# A fitted model's guesses for real and hypothetical materials (not simulated directly)

Cd2Ti4O9F2 (C2/m) (at 300 K) was studied in ML-DFT-r2SCAN, where its isotopically pure lattice thermal conductivity equals 3.1 W/(m·K). Within ML-DFT-r2SCAN, tetragonal Mn4RuRh3 (P4/mmm) is found to have a bulk modulus K of 184 GPa. Within ML-DFT-r2SCAN, GaO (Imm2) is found to have an electronic contribution to the dielectric constant of 4.2. Within ML-DFT-HSE06, monoclinic BaPbF6 (Pm) is found to have an electronic contribution to the dielectric constant of 2.5.